Li2Y2Fe2Mo9O24 (space group P3m1) by ML-HSE06 => predicted bandgap energy 1.5 eV